Estimated by a model fitted to DFT

| crystal | space group | system | functional | remark | result |
|---|---|---|---|---|---|
| cubic Sc2O3 | Ia-3 | Mg on Sc's site next to W on Sc's site | ML-HSE06 | shallow levels aren't counted | trap level E_t − E_v (-2/-3) 5.69 eV |
| alpha-aluminium oxide | R-3c, #167 | C at the O position neighboring Br at the O position (CO–BrO) | estimated HSE06 | shallow levels aren't counted | trap level E_t − E_v (-1/-3) 8.1 eV |
| monoclinic hafnium zirconate | Pc, #7 | Mg at the Hf position neighboring Ge at the Hf position (MgHf–GeHf), atomically ordered alloy | ML-HSE06 | shallow levels aren't counted | trap level E_t − E_v (-2/-4) 4.48 eV |
| 2H-MoS2 | P63/mmc | Cl on S's site next to interstitial F | surrogate HSE06 | shallow levels aren't counted | trap level E_t − E_v (0/-1) 1.36 eV |